Surrogate-model predictions

Crystal & Method & Remark & Work of separation [J/m²] \\
\hline
CoSi(100) with an AuSn(10$\bar{1}$1) overlayer & ML-estimated r²SCAN+rVV10 & - & 2.05 \\
hexagonal MoTe$_2$(0001) with a Ti$_2$N(110) overlayer & ML-estimated r²SCAN+rVV10 & this method failed a lab check: work of separation & 1.84 \\